Machine-learning estimates, not calculations

ML-HSE06 predicts that the Br_O-V_Ge pair in quartz-type GeO2 has a E_B (neutral) of 6.45 eV.
estimated HSE06 predicts that the 1NN complex of a single Li atom replacing Ga with substitutional Nb on the Ga site in β-Ga2O3 (space group C2/m) (remark: shallow levels aren't counted) has a ε(0/-1) referenced to the valence band edge of 3.74 eV.
ML-r2SCAN predicts that Ni in interstitial configuration, q = +1 in HfO2 (polar orthorhombic) has a migration barrier of 1.71 eV.
ML-HSE06 gives the Li_Al substitutional defect as a nearest neighbour of a single Ni interstitial in α-Al2O3 (remark: shallow levels aren't counted) a +3/+2 level relative to the VBM of 0.31 eV.